Surrogate-model predictions

ML-predicted r2SCAN+rVV10 gives Fe(110) on Bi2O3(−101) (bismite structure) (remark: this method failed a lab check: a work of adhesion's change between two substrates) a work of separation (WoS) of 1.72 J/m^2.

ML-predicted r2SCAN+rVV10 predicts that wurtzite-structured BeO(10−10) with a Pt$_3$Sn(111) overlayer (remark: this method failed a lab check: a work of adhesion's change between two substrates) has a work of separation (WoS) of 0.56 J/m^2.

ML-predicted r2SCAN+rVV10 predicts that Co(10-11) [P6$_3$/mmc] on top of RbLuO$_2$(0001) [R-3m] (remark: this method failed a lab check: work of separation) has a work of interfacial separation of 0.59 J/m^2.

ML-predicted r2SCAN+rVV10 predicts that ScAlO$_3$(110) [Pnma] on top of MgTiO$_3$(0001) [R-3] has a work of interfacial separation of 2.08 J/m^2.

ML-predicted r2SCAN+rVV10 gives rutile-structured RuO$_2$(110) with a Nb(110) overlayer (remark: this method has passed no lab check, and failed one on pairs that react) a work of separation (WoS) of 4.5 J/m^2.

ML-predicted r2SCAN+rVV10 predicts that Fe$_3$Al(110) [Fm-3m] on top of NbIr(110) [P4/mmm] has a work of interfacial separation of 4.78 J/m^2.

ML-predicted r2SCAN+rVV10 predicts that ThN(100) [Fm-3m] on top of K$_2$Pt(110) [Fm-3m] (remark: this method failed a lab check: work of separation) has a work of interfacial separation of 1.07 J/m^2.

ML-predicted r2SCAN+rVV10 gives LaOS(201) [Cmce] on top of ZnGa$_2$O$_4$(100) [Fd-3m] a work of interfacial separation of 1.88 J/m^2.